Values estimated by a neural network (not simulated directly):

[ML-r2SCAN+rVV10] AlAsO4 (space group Pna21), (110) surface: VBM depth below vacuum = 8.2 eV
[ML-r2SCAN+rVV10] amorphous Ti50Hf34Si16 oxynitride with 46% N (remark: a learned potential made the glass): Young's modulus (Y) = 155 GPa
[ML-r2SCAN] Hf3MoN6 (space group Ia-3): r2SCAN electronic dielectric constant = 12
[ML-r2SCAN] VCu2S4 (space group I-42m): shear modulus G = 14 GPa
[ML-r2SCAN] a-SiO2/a-HfO2 heterostructure with a ternary oxide interlayer of 50 cation% Eu and 50 cation% Gd (remark: a learned potential made the glass; this method failed a lab check; the HfO2 is largely crystalline): ΔVth = -0.45 V
[an ML model of a learned potential] amorphous As58Ge5Se37: volumetric mass density = 4.3 g/cc
[an ML model of a learned potential] non-crystalline Si0.69Ta0.24Y0.07O2.09: volumetric mass density = 3.6 g/cc
[ML-r2SCAN with HSE06 band edges] MoN deposited on 4H-SiC(000-1) (remark: this method failed a lab check): n-type SBH = 1.6 eV
[ML-HSE06] BaLaAgSe2S (space group Cmcm): high-frequency dielectric constant = 6.0
[ML-r2SCAN] CaNi3Ir4Pt2Au2 (space group P4/nmm): unscreened plasma frequency = 4.1 eV
[ML-r2SCAN] MgLiP (space group F-43m): effective mass (holes) = 0.7 m_e
[ML-r2SCAN] ZnHfCu2 (space group Fm-3m), neutral Hf vacancy, Hf-rich: defect formation energy = 1.9 eV
[ML-r2SCAN+U] TlTe3O9 (space group P2_1/c): predicted electronic band gap = 1.8 eV
[ML-r2SCAN] RhCaSc3O6 (space group R-3c) (remark: without LO-TO splitting): top zone-centre optical mode = 650 cm⁻¹
[ML-r2SCAN] CsGeH3 (space group R3m): r2SCAN electronic dielectric constant = 3.8
[ML-r2SCAN+rVV10] non-crystalline As0.61P0.25Te0.14 (remark: a learned potential made the glass): volumetric mass density = 4.6 g/cc
[ML-r2SCAN+rVV10 with HSE06 band edges] R-3 BaSnF6(11-20) on Pm-3m LaAlO3(110), fit 2: ΔEv (film relative to the substrate) = -4.0 eV
[ML-r2SCAN+rVV10] HgMg4Te5 (space group P6_3mc): effective mass (holes) = 1.0 m_e
[ML-r2SCAN] Nb6Se (space group P-1), (-112) facet: work function Φ = 3.9 eV
[ML-HSE06 + SOC] interface of Ge0.90625Sn0.09375 with Zn0.25Cd0.1875Mg0.5625Se on Ge(001) (remark: this method failed a lab check): ΔEc (second layer relative to the first layer) = 0.2 eV
[ML-r2SCAN] PdFrTe (space group C2/m), Fr–Pd exchange defect, charge: 0: formation energy of a close antisite pair = 2.8 eV
[ML-r2SCAN] Hf3CeO8 (space group P1): orientation-averaged linear expansion coefficient α(300 K) = 8 ppm/°C
[ML-r2SCAN] SrP2O6 (space group P-1): r2SCAN electronic dielectric constant = 2.6
[ML-r2SCAN] Tl4Mg7La3 (space group Immm): electrical resistivity at 300 K = 64 micro-ohm cm